SrO₂ (Pnma, orthorhombic) / ML-r2SCAN meta-GGA / Fröhlich polaron constant α of conduction electrons: 4.0
CsHgAlF₆ (Imma, orthorhombic) / ML-r2SCAN meta-GGA / predicted volume deformation potential of the minimum direct band gap: -1.15 eV